Surrogate-model predictions

When Fd-3m ZrW2(111) on Pm-3m TbMg(110) is calculated with estimated r²SCAN+rVV10, the work of separation is 3.2 J/m².
When FeSe2 (101) [Pnnm] on top of TaBO4 (110) [I4_1/amd] is calculated with estimated r²SCAN+rVV10, the work of separation is 0.3 J/m².
We ran estimated r²SCAN+rVV10 on YAg (111) [Pm-3m] on top of CdSe (0001)A [P6_3mc] (remark: this method failed a lab check: work of separation) and found that its work of separation is 2.2 J/m².
We ran estimated r²SCAN+rVV10 on Cmcm ZrSi2(021) on Fd-3m C(110) (remark: this method failed a lab check: work of separation) and found that its work of separation is 3.9 J/m².
When Ag2MoO4 (110) [Fd-3m] on top of HgCdTe2 (100) [P-4m2] [zincblende (110)] is calculated with estimated r²SCAN+rVV10, the work of separation is 0.7 J/m².
When LuIr2 (111) [Fd-3m] on top of TaC (100) [Fm-3m] is calculated with estimated r²SCAN+rVV10, the work of separation is 3.3 J/m².
We ran estimated r²SCAN+rVV10 on TaRu (101) [P4/mmm] on top of SrTe (100) [Fm-3m] (remark: this method failed a lab check: work of separation) and found that its work of separation is 1.4 J/m².
We ran estimated r²SCAN+rVV10 on MgAu (111) [Pm-3m] on top of Pt3Si (110) [C2/m] and found that its work of separation is 2.6 J/m².
When Ir (111) bonded to CrB-structured VB (101) is calculated with estimated r²SCAN+rVV10 (remark: this method has passed no lab check, and failed one on pairs that react), the work of separation is 4.6 J/m².
We ran estimated r²SCAN+rVV10 on Cd (0001) [P6_3/mmc] on top of SrAl4O7 (001) [C2/c] (remark: this method failed a lab check: work of separation) and found that its work of separation is 0.7 J/m².
When TaGe2 (0001) [P6_222] on top of TaN (10-10) [P-62m] is calculated with estimated r²SCAN+rVV10, the work of separation is 3.8 J/m².
When CuZn(110) on ZrO2(101) (tetragonal zirconia structure) is calculated with estimated r²SCAN+rVV10 (remark: this method failed a lab check: a work of adhesion's change between two substrates), the work of separation is 0.7 J/m².
We ran estimated r²SCAN+rVV10 on Im-3m V(110) on I41/amd TiO2(101) (remark: this method failed a lab check: work of separation) and found that its work of separation is 2.8 J/m².
We ran estimated r²SCAN+rVV10 on Ni3P (100) [I-4] on top of HgPo (100) [Fm-3m] and found that its work of separation is 2 J/m².
When Cmcm VB(111) on Pmmn Cu3Ge(100) is calculated with estimated r²SCAN+rVV10, the work of separation is 3.1 J/m².
When P42/mnm CrO2(101) on P-3m1 SrMg2As2(10-11) is calculated with estimated r²SCAN+rVV10 (remark: this method failed a lab check: work of separation), the work of separation is 1.4 J/m².
We ran estimated r²SCAN+rVV10 on P63/mmc Tc(10-11) on Im-3m Na(100) and found that its work of separation is 1.4 J/m².
We ran estimated r²SCAN+rVV10 on Pt (001) bonded to thortveitite-structured Sc2Si2O7 (110) (remark: this method failed a lab check: a work of adhesion's change between two substrates) and found that its work of separation is 1 J/m².
When FeRh (100) [Pm-3m] on top of Sn (110) [I4_1/amd] is calculated with estimated r²SCAN+rVV10, the work of separation is 2.8 J/m².
When LuMg (100) [Pm-3m] on top of GaAs (100) [F-43m] is calculated with estimated r²SCAN+rVV10 (remark: this method failed a lab check: work of separation), the work of separation is 3.4 J/m².
When AuI (001) [P4_2/ncm] on top of ScN (100) [Fm-3m] is calculated with estimated r²SCAN+rVV10, the work of separation is 0.4 J/m².
When P63/mmc LiNbO2(0001) on I-42d SiO2(101) is calculated with estimated r²SCAN+rVV10, the work of separation is 1.5 J/m².
When InF3 (0001) [R-3c] on top of Ca3VN3 (010) [Cmcm] is calculated with estimated r²SCAN+rVV10, the work of separation is 2 J/m².
When Ag(111) on SrO(110) (rock salt structure) is calculated with estimated r²SCAN+rVV10 (remark: this method failed a lab check: a work of adhesion's change between two substrates), the work of separation is 1 J/m².
When Tm (10-10) [P6_3/mmc] on top of DyH2 (110) [Fm-3m] is calculated with estimated r²SCAN+rVV10, the work of separation is 1.8 J/m².
We ran estimated r²SCAN+rVV10 on Bi (0001) bonded to sinoite-structured Si2N2O (110) (remark: this method failed its lab check) and found that its work of separation is 0.5 J/m².
When Im-3m W(110) on P63/mmc Tm(0001) is calculated with estimated r²SCAN+rVV10, the work of separation is 3.7 J/m².
We ran estimated r²SCAN+rVV10 on Pm-3m RuAl(111) on P-6m2 InSe(0001) (remark: this method failed a lab check: work of separation) and found that its work of separation is 1.9 J/m².
We ran estimated r²SCAN+rVV10 on Cd(0001) on Ta2C(0001) (anti-CdI2 structure) (remark: this method has passed no lab check, and failed one on pairs that react) and found that its work of separation is 2.8 J/m².
We ran estimated r²SCAN+rVV10 on Fm-3m DyH2(111) on I4/mmm Ba2ZnN2(101) (remark: this method failed a lab check: work of separation) and found that its work of separation is 0.8 J/m².
When Bi2Al4O9 (010) [Pbam] on top of Cu3TaSe4 (110) [P-43m] is calculated with estimated r²SCAN+rVV10, the work of separation is 0.8 J/m².
When LaCd (110) [Pm-3m] on top of Ag2SO4 (011) [Fddd] is calculated with estimated r²SCAN+rVV10 (remark: this method failed a lab check: work of separation), the work of separation is 2.6 J/m².